crystal & space group & system & method & remark & result \\
\hline
amorphous Ni53Ta26Al21 oxide & - & - & ML-r2SCAN meta-GGA & a learned potential made the glass & static dielectric constant 13.5 \\
WO2ClF & Cc & (010) surface & ML-r2SCAN+rVV10 & - & surface energy 0.25 J/m^2 \\
SnIrLi & No. 129 & (001) face & ML-RPBE & - & chlorine adsorption energy calculated with the RPBE functional -1.18 eV \\
TiZrSr2O6 & No. 225 & - & ML-r2SCAN+U & without LO-TO splitting & ω_max(Γ) 840 cm⁻¹ \\
Ni5SrSb2 & No. 8 & (110) face & ML-r2SCAN meta-GGA & - & Ead of O using r²SCAN -0.81 eV \\
amorphous 49SiO2-32ZrO2-19MgO (mol%) & - & - & ML-r2SCAN+rVV10 & a learned potential made the glass & ρ 3.50 g/cc \\
tungsten(110) [Pm-3n] contact to orthorhombic AlGaN2(010) [wurtzite (10-10)] & - & - & ML-r2SCAN+rVV10 with HSE06 band edges & this method failed a lab check & n-type SBH 1.74 eV \\
Pd5LaSrAs2 & No. 164 & - & ML-r2SCAN meta-GGA & - & heat of formation -0.85 eV per atom \\
HfCaN2 & No. 129 & terbium-for-calcium substitution, in the growth that favours it most & ML-r2SCAN with HSE06 band edges & further charges may be stable & formation energy for EF in the middle of the band gap -0.64 eV \\
La4LuAs5 & I4/m & - & ML-r2SCAN meta-GGA & - & electrical resistivity at 300 K 55 μΩ cm \\
Zn6Ba2CsAsS10 & No. 121 & temperature: 300 & ML-r2SCAN+rVV10 & - & mean κ_lat at 300 K with no phonon–isotope scattering (r2SCAN phonon BTE) 1.00 W m-1 K-1 \\
Cu2MgNdGe2 & No. 11 & - & ML-r2SCAN meta-GGA & - & electrical resistivity at 300 K 22.9 μΩ cm \\
monolayer ZrNCl on Sn(100) & - & - & ML-r2SCAN+rVV10 with HSE06 band edges & this method failed a lab check & n-type SBH 0.19 eV \\
vanadium monoboride/β-Ga2O3(001) & - & - & ML-r2SCAN meta-GGA & - & interface energy per unit area 1.91 J/m^2 \\
amorphous Si0.53Sr0.25La0.22O0.656N0.656 & - & - & ML-r2SCAN+rVV10 & a learned potential made the glass & Young's modulus (Y) 93 GPa \\
LaCa3N3 & No. 14 & - & ML-r2SCAN+rVV10 & - & bulk modulus K 80 GPa \\